The following values are all machine-learning estimates of the named functional's results, rather than calculations or measurements. Some random noise has been added.

The segregation energy (dopant energy at the best interface site minus that inside the semiconductor) that surrogate r2SCAN assigns to an interstitial Na atom in the interfacial region of Mo3Si/Si(110) (remark: an idealized interface) is -1.12 eV.
At the surrogate r2SCAN level, the interface segregation energy (referenced to the dopant inside the semiconductor, negative if the best interface site attracts it) for one Al atom in place of a host Si atom at the buried interface of Al2Mg2O5-covered Si(001) (remark: an idealized interface; a learned potential made the glass) is -0.81 eV.
Note that the surrogate HSE06 pair binding strength (energy by which the neutral pair lies below its separate neutral constituents) for a complex of one Ti atom adsorbed on the sheet and Sb on the Mo sublattice at nearest-neighbour separation in 1L-MoTe2 is about 2.84 eV.
Entry for the Ti-Fe pair (Ti_Hf–Fe_Zr) in ordered Hf0.5Zr0.5O2 (Pc, ordered alloy phase): surrogate HSE06 binding energy of the complex (energy released on pairing) for neutral defects = 1.0 eV.
With the surrogate HSE06 functional, the binding energy E_b (neutral defects, isolated defects minus complex) for a nearest-neighbor La(Si)–C(Ge) pair in zinc-blende Si0.5Ge0.5 (F-43m, compositionally ordered alloy) works out to 1.8 eV.
For a single Al atom replacing Ge at the Ca/Ge(001) interface (remark: an idealized interface), the bulk-to-interface transfer energy (dopant energy at the best interface site minus that in the semiconductor) expected from surrogate r2SCAN is about -0.52 eV.
Note on the ScB2/Si(001) heterointerface hosting As occupying one Si site (remark: an idealized interface): bulk-to-interface transfer energy (dopant energy at the best interface site minus that in the semiconductor) with surrogate r2SCAN is about -1.20 eV.
[surrogate r2SCAN] The interfacial work of separation (both surfaces relaxed, impurity retained by the one that binds it more strongly) for the AgMg(110)/baddeleyite-structured ZrO2(111) boundary decorated with F at 2.0 atoms per nm² (remark: not checked against measurements) is 0.96 J/m2.
The short answer is that the surrogate HSE06 trap binding energy (last interstitial only, all species neutral, positive if trapped) for α-germanium containing an interstitial Ta atom attached to a vacancy with one B on neighbouring lattice sites is 4.4 eV.
The surrogate r2SCAN value of the solute segregation energy (energy with the dopant at its preferred interface site less that with it in the semiconductor) for the TiSi/SiGe(110) heterointerface hosting one Co atom in an interstitial position (remark: an idealized interface) is -3.1 eV.
Applied to an interstitial Zr atom at the interface of SiGe(001) with an overlayer of Tl (remark: an idealized interface), surrogate r2SCAN gives the interface segregation energy (referenced to the dopant inside the semiconductor, negative if the best interface site attracts it) as -1.5 eV.
Within the surrogate r2SCAN approximation, the bulk-to-interface transfer energy (dopant energy at the best interface site minus that in the semiconductor) for an interface between Ga2O3 and Si3Ge(001) containing one H atom in an interstitial position (remark: an idealized interface; a learned potential made the glass) takes the value -1.42 eV.
The pair binding energy for neutral pair from neutral constituents (positive = bound) for a pair made of Sn incorporated on the Ge sublattice and interstitial Ru in α-quartz GeO2, according to surrogate HSE06, is 0.9 eV.
The table lists the surrogate r2SCAN segregation energy (dopant energy at the best interface site minus that inside the semiconductor) for an interstitial Cr atom at the interface that SiGe(001) forms with FeB4 (remark: an idealized interface) as -1.58 eV.
The surrogate HSE06 pair binding energy (neutral pair from neutral constituents, positive if bound) for the Ru_Si-Mo_i complex in Si-I is about 1.6 eV.
